YTi₂NbC₄ [P2/m] by ML-r2SCAN => stiffness coefficient c33 442 GPa
Y₃Ti₆CuNi₂₄Ir₂ [Amm2] by ML-r2SCAN => stiffness coefficient c33 296 GPa
Mg₅Au₂In [I4/mcm] by ML-r2SCAN => stiffness coefficient c33 79 GPa
Ag₅GaSn₂ [I4/mmm] by ML-r2SCAN => stiffness coefficient c33 99 GPa